rhombohedral yttrium lutetium cadmium sulfide (Y$_3$LuCdS$_7$) [R-3m]; ML-r2SCAN+rVV10; predicted electronic band gap 2.22 eV
orthorhombic Cs$_2$S$_3$ (dicesium trisulfide) [Cmc2$_1$], Cs$_{i}$ migration, ion charge: 1, path: the easiest; ML-r2SCAN+rVV10 on a learned potential's paths; diffusion barrier 0.20 eV
YCu2 on 4H-SiC(0001); ML-r2SCAN with HSE06 band edges (remark: this method failed a lab check); Schottky barrier height for electrons 1.31 eV
a-Ni$_{72}$Co$_{16}$Sn$_{12}$; ML-r2SCAN meta-GGA (remark: a learned potential made the glass; the modulus is about 15% above a fully relaxed glass's); Young modulus 114 GPa
rhombohedral sodium lead nickel chloride (Na$_6$PbNiCl$_{12}$) [R-3]; ML-HSE06 hybrid DFT; predicted electronic band gap 2.74 eV
BaTa2O6 [C2221], neutral O vacancy, O-rich; ML-HSE06 hybrid DFT; E$_{form}$ 6.08 eV
orthorhombic Bi$_2$Cu$_2$Te$_7$ThTl$_2$(010) [C222]; ML-RPBE; DFT (RPBE) adsorption energy for H* 0.80 eV
Rh(001) on ReB2(10−10) (rhenium diboride structure); ML-r2SCAN+rVV10 (remark: this method failed a lab check); work of separation 5.51 J m-2
KGa$_3$ (112) contacted by Ti$_3$AlN (110); ML-r2SCAN+rVV10 with HSE06 band edges (remark: this method failed a lab check); Schottky barrier height for electrons 0.44 eV
Fd-3m SrPd2(100) on Fm-3m HfN(100); ML-r2SCAN+rVV10 (remark: this method failed a lab check); work of separation 2.00 J m-2
monoclinic potassium thorium chloride (K$_3$ThCl$_7$) [Cm], neutral Cl vacancy (VCl), Cl-rich; ML-r2SCAN+rVV10; E$_{form}$ 4.34 eV
cubic barium beryllium silicide (Ba$_4$Be$_4$Si$_{19}$) [I-43m], (110) surface plane; ML-r2SCAN meta-GGA; γ$_{surf}$ 1.08 J m-2